We used a machine-learned model to estimate what the named method would give for every value below; these are not calculations or measurements. Some random noise has been added.

For the neutral-pair binding energy for an extra N atom between lattice sites paired with vanadium on the Si sublattice at nearest-neighbour distance in HfSiO4 (I41/amd), the ML-HSE06 value is 5.2 eV.
The ML-HSE06 prediction for the binding energy of a pair of adjacent defects in zinc-blende BAs comprising the Nb interstitial and a single S atom replacing As (remark: all defects neutral) is 1.5 eV.
The interfacial work of separation (both surfaces relaxed, impurity retained by the one that binds it more strongly) for an interface holding Al at an areal density of 5.6 nm^-2 between Re(0001) and zircon-type YVO4(100) (remark: this method failed a lab check: a work of adhesion's change between two substrates), according to ML-r2SCAN+rVV10, is about 1.1 J/m2.
Entry for TiN(001) bonded to anti-CdI2-type Ta2C(01-11) with S at an areal density of 2.9 nm^-2 in between (remark: not checked against measurements): ML-r2SCAN relaxed separation energy per unit area = 0.3 J/m².
At the ML-r2SCAN level, the segregation energy for C at a site normally held by Si at the interface that Si(001) forms with WGe2 (remark: an idealized interface) is -0.9 eV.
Using ML-r2SCAN+rVV10, we find that the work of separation (relaxed separated slabs minus the joined interface, per unit area, with the impurity on its preferred side) for Pt(001) on zircon-type HfSiO4(100) with O at a coverage of 0.20 ML between them (remark: this method failed a lab check: a work of adhesion's change between two substrates) is 1.54 J/m2.
Within ML-HSE06, the complex binding energy (sum of the two neutral formation energies minus that of the neutral pair) for the first-neighbour pair formed by one Au atom in place of a host Si atom and a vacancy on the Si sublattice in Si2N2O (Cmc21) comes to 4.0 eV.
According to ML-r2SCAN+rVV10, the relaxed work of separation (impurity left on the energetically preferred surface) for the Cd(0001)/SnO(001) (litharge structure) interface after the addition of an amount of H equivalent to 0.47 ML (remark: this method failed a lab check: a work of adhesion's change between two substrates) equals about 0.5 J/m².
In this work, the defect-pair binding energy (all species neutral, positive for attraction) for the nearest-neighbour pair of Cl on the N sublattice and Si at a site normally held by N in AlN (P63mc) at the ML-HSE06 level is 3.49 eV.
We report the ML-r2SCAN relaxed separation work for the Bi(0001)/fluorite-type CoSi2(110) stack with 1.29 ML of C between the layers (remark: not checked against measurements) as 0.1 J/m².
The ML-r2SCAN data give the segregation energy (energy change on moving the dopant from inside the semiconductor to its most stable interface site) for a single S interstitial where Mo8P5 (relaxed from COD 1527600) meets Ge(001) (remark: an idealized interface) as -3.2 eV.
ML-r2SCAN+rVV10 predicts the work of separation for a layer of K(110) on a substrate of Ni2Si(100) (Co2Si structure) with N at a coverage of 2.17 ML sandwiched between them (remark: this method has passed no lab check, and failed one on pairs that react) to be about 1.26 J/m².
